Estimates only: a machine-learned model predicted what each named method would give, and no value below is a calculation or measurement. Some random noise has been added.

Within the ML-HSE06 approximation, the defect-pair binding energy for the first-neighbour pair formed by Bi at a site normally held by La and Zn at an interstitial site in LaAlO3 (R-3c) (remark: all defects neutral) takes the value about 2.02 eV.
Applied to the nearest-neighbour configuration of the Re_Zn substitutional defect and Ti at an interstitial site in ZnS (F-43m), ML-HSE06 gives the neutral-pair binding energy (positive when the pair is more stable than its separate neutral parts) as 3.2 eV.
[ML-HSE06] The pairwise binding energy for bixbyite Sc2O3 containing Bi on the Sc sublattice and an interstitial Zn atom as nearest neighbours (remark: all defects neutral) is about 0.7 eV.
We report the ML-HSE06 binding energy for an interstitial Au atom with substitutional P on the Ca site as its nearest neighbour in fluorite CaF2 (remark: all defects neutral) as 4.7 eV.
Property: pair binding energy; system: P at a site normally held by Hf as a nearest neighbour of a single Co interstitial in HfZrO4 (remark: all defects neutral); ML-HSE06 value: about 3.6 eV.
